Task: estimate the ML-r2SCAN+rVV10 result for Cr7NiTe8Se8 [P6/mmm, hexagonal].
Answer: ω_p 2.2 eV